Throughout this document, values are a machine-learned model's estimates of what the named functional would produce, not calculations or measurements. Some random noise has been added.

Going by ML-HSE06 hybrid DFT, the interstitial binding energy (relative to the existing neutral cluster and a distant neutral interstitial, positive if bound) for an extra Zr atom between lattice sites attached to a vacancy with four Ga on neighbouring lattice sites in diamond-cubic Ge (Fd-3m) should be about 1.9 eV.
The ML-HSE06 hybrid DFT functional places the binding energy of the complex (> 0 is attractive) for neutral defects for substitutional S next to a Hf interstitial in diamond-cubic Ge (Fd-3m, No. 227) at 2.37 eV.
The ML-HSE06 hybrid DFT number for the cluster binding energy (isolated neutral vacancy and dopants minus the neutral cluster) of the vacancy-centred SnGa3V cluster in diamond-cubic germanium is 2.4 eV.
Within ML-HSE06 hybrid DFT, the pair binding energy (neutral defects, isolated defects minus complex) for the (Ca<sub>Ge</sub> + Ru<sub>i</sub>) complex in germanium comes to 2.2 eV.
According to ML-HSE06 hybrid DFT, the sequential binding energy (energy with which the preformed neutral cluster holds one further neutral interstitial) for the W_i defect attached to a complex of one vacancy and one Mg on adjoining lattice sites in silicon equals 2.6 eV.
Within the ML-HSE06 hybrid DFT approximation, the binding energy (positive if they attract) (between neutral defects) for Ga on Ge's site next to interstitial Al in zinc-blende SiGe (F-43m, an ordered alloy) takes the value 1.7 eV.
With exchange and correlation described by ML-HSE06 hybrid DFT, the cluster binding energy (isolated neutral vacancy and dopants minus the neutral cluster) for a monovacancy with three Zn and one Sn substituted in its first shell in Si is 6.2 eV.
In this work, the binding energy for neutral pair from neutral constituents (positive if bound) for a pair made of the carbon interstitial and the boron interstitial in zinc-blende Si$_{0.5}$Ge$_{0.5}$ (an ordered alloy) at the ML-HSE06 hybrid DFT level is about 2.7 eV.
The association energy (neutral defects, > 0 is attractive) for interstitial Fe next to interstitial Pt in diamond cubic Si (Fd-3m), according to ML-HSE06 hybrid DFT, is 1.4 eV.
Q: What is the ML-HSE06 hybrid DFT binding energy E_b for neutral defects (energy released on pairing) for the Ca_Ge–Zr_i center in zinc blende GeSi (F-43m, cubic, ordered alloy)? A: 2.75 eV.
For the association energy for neutral defects (> 0 is attractive) for a pair made of the vanadium interstitial and the Zn interstitial in zinc blende SiGe (F-43m, an ordered alloy), the ML-HSE06 hybrid DFT value is about 0.71 eV.
With exchange and correlation described by ML-HSE06 hybrid DFT, the stepwise interstitial binding energy for the defect in diamond-cubic germanium made by adding an extra O atom between lattice sites to a complex of one vacancy and three B on adjoining lattice sites (remark: all defects neutral) is 2.88 eV.
The Eb (neutral pair from neutral constituents, positive = bound) that ML-HSE06 hybrid DFT assigns to an Y–Ca defect pair (Y_Ge–Ca_Si) in zincblende SiGe (No. 216, ordered alloy phase) is 2.4 eV.
The Eb (> 0 is attractive) for neutral defects for a S–Re defect pair (S(Si)–Re(Si)) in zinc-blende SiGe (an ordered alloy), according to ML-HSE06 hybrid DFT, is 1.7 eV.
